A machine-learned model estimated all of the following values to approximate the stated functional; they are not calculations or measurements. Some random noise has been added.

We report the ML-predicted DFT-HSE06 attachment energy (one extra neutral interstitial joining a neutral cluster, positive if bound) for a single ruthenium interstitial held at a vacancy decorated with three In on adjacent substitutional sites in germanium as 1.84 eV.
Within the ML-predicted DFT-HSE06 approximation, the pair binding energy (neutral pair from neutral constituents, energy released on pairing) for the (Te_C + Cr_i) complex in 4H-SiC (P6_3mc, No. 186) takes the value 0.5 eV.
In ML-predicted DFT-r2SCAN, the relaxed work of adhesion associated with Ag(111) bonded to OsB2(210) (ruthenium diboride structure) with a sheet density of 1.0e15 phosphorus atoms per cm² in between (remark: not checked against measurements) is 0.84 J/m².
The entry for Fe on Si's site next to interstitial C in diamond cubic Si (Fd-3m) records the ML-predicted DFT-HSE06 binding energy (positive if they attract) (between neutral defects) as 2.12 eV.
The ML-predicted DFT-HSE06 number for the complex binding energy (neutral defects, positive means attraction) of a pair made of the Nb interstitial and the F interstitial in diamond cubic Si is 1.03 eV.
System: tin substituting for Si at the interface that Si(001) forms with Sb (arsenic type) (remark: an idealized interface); functional: ML-predicted DFT-r2SCAN; best-site segregation energy (interface minus semiconductor interior): -0.46 eV.
Using ML-predicted DFT-HSE06, we find that the trapping energy (energy released when the neutral cluster binds one more neutral interstitial) for interstitial copper attached to a vacant site bordered by two N in substitutional positions in Ge is about 2.7 eV.
As for ScAg on Si(110) with gallium on the Si sublattice at the interface (remark: an idealized interface), the interface segregation energy with ML-predicted DFT-r2SCAN comes out at -1.1 eV.
We report the ML-predicted DFT-HSE06 binding energy of the complex (energy cost of separating the pair) for neutral defects for a nearest-neighbor Cu<sub>i</sub>–F<sub>i</sub> pair in hafnium oxide (HfO<sub>2</sub>) (Pca2<sub>1</sub>) as 4.2 eV.
This section concerns Re on Ge's site next to Y on Si's site in zinc-blende SiGe (F-43m, an ordered alloy), whose complex binding energy for neutral pair from neutral constituents (> 0 is attractive) in ML-predicted DFT-HSE06 is 2.1 eV.
Evaluating the relaxed interfacial work of separation for the Ru(0001)/ZrC(110) (rock salt structure) stack with 4.8e14 atoms/cm² of carbon between the layers (remark: this method has passed no lab check, and failed one on pairs that react) with ML-predicted r²SCAN+rVV10 gives 4.0 J/m².
